| Compound | Symmetry | Functional | Reflectance (650 nm) [%] |
|---|---|---|---|
| monoclinic Y₄NiSn₆As₆Pd | Pm, No. 6 | ML-r²SCAN | 53.9 |